These notes report only estimates from a machine-learned model of what the named methods would give, not calculations or measurements. Some random noise has been added.

Modelling a defect pair of a silicon-on-arsenic substitution and an interstitial scandium atom in AlAs with ML-predicted HSE, one finds that the binding energy (positive if they attract) (between neutral defects) is 2.4 eV.
The value we adopt for the ML-predicted HSE pair binding energy (neutral defects, energy cost of separating the pair) of a pair made of a Cd-for-In substitution and a Br-for-As substitution in CuAu-I ordered InGaAs2 (ordered alloy) is about 1.41 eV.
In ML-predicted HSE, the E$_{bind}$ for neutral defects (positive if bound) associated with Ag at an interstitial site paired with a Li atom occupying a Ga lattice site in cubic gallium arsenide is 2.6 eV.
The ML-predicted r²SCAN prediction for the relaxed work of separation of Sn(100) on Co-terminated CoSi(111) with boron at an areal density of 6.8 nm^-2 trapped beneath the film (remark: not checked against measurements) is about 1.0 J m-2.
The relaxed work of separation obtained with ML-predicted r²SCAN for the TiN(001)/HfC(001) stack with 11.7 boron atoms per square nanometre between the layers (remark: not checked against measurements) is 1.55 J m-2.
Within ML-predicted HSE, the binding energy (positive if they attract) (between neutral defects) for the (Na_i + H_C) complex in 4H-silicon carbide comes to about 3.35 eV.
Note that the ML-predicted HSE defect binding energy (pair and separate parts all uncharged, positive means bound) for substitutional hafnium on the Te site and the W_Te substitutional defect on neighbouring sites in monolayer MoTe$_{2}$ is 1.0 eV.
Method: ML-predicted r²SCAN; property: work of separation (relaxed, with the impurity staying on whichever surface gives the lower energy); structure: TaSi$_{2}$(0001) coated with Cu(111), with oxygen at 10.2 atoms per nm² at the boundary (remark: not checked against measurements); value: 0.5 J m-2.
When Cr on Si's site next to interstitial Fe in diamond cubic Si (Fd-3m) is treated with ML-predicted HSE, the Eb (neutral pair from neutral constituents, > 0 is attractive) is 2.4 eV.
In the case of the vacancy-dopant cluster Sb3V in Si after capturing a single copper interstitial (remark: all defects neutral), the binding energy of the added interstitial from ML-predicted HSE is 2.91 eV.
The ML-predicted HSE value of the interstitial detachment energy (cost of moving the added interstitial far from the cluster, all species neutral) for the complex formed when the chromium interstitial joins a vacant site bordered by four Be in substitutional positions in diamond-cubic Ge (Fd-3m) is 1.1 eV.
Note that the ML-predicted r²SCAN best-site segregation energy for a single carbon atom replacing Si at the boundary between Si(111) and a film of VIr$_{3}$ (remark: an idealized interface) is -0.6 eV.
Using ML-predicted r2SCAN+rVV10, we find that the relaxed separation work (lower of the values for leaving the impurity on the film or on the substrate) for Bi(0001)/rutile-structured SiO$_{2}$(110) with fluorine at 11.1 atoms per nm² between film and substrate (remark: this method failed a lab check: a work of adhesion's change between two substrates) is 1.21 J m-2.
Modelling baddeleyite-structured HfO$_{2}$(001) coated with Rh(111), with 12.6 atoms/nm² of chlorine at the boundary (remark: not checked against measurements) with ML-predicted r²SCAN, one finds that the work of separation after relaxation is 0.7 J m-2.
For a nearest-neighbor Mn_{i}–Ni_{Si} pair in zinc blende Si0.5Ge0.5 (F-43m, alloy in an ordered configuration), the ML-predicted HSE binding energy (positive if they attract) (between neutral defects) is 1.92 eV.
Next is an interface holding oxygen at 0.56 monolayer coverage between Mo(110) and Mo-terminated Mo$_{2}$B(001) (remark: this method has passed no lab check, and failed one on pairs that react), where ML-predicted r2SCAN+rVV10 puts the separation energy per unit area (after relaxation, impurity kept on the side that minimizes the energy) at 3.5 J m-2.
With ML-predicted HSE, the binding energy (positive if bound) for neutral defects for a Ptᵢ-C_Si pair in zinc-blende Si₀.₅Ge₀.₅ (an ordered alloy) is 0.69 eV.
[ML-predicted HSE] The binding energy Eb for neutral defects (positive = bound) for Si_Ge–W_i in α-Ge is 0.18 eV.
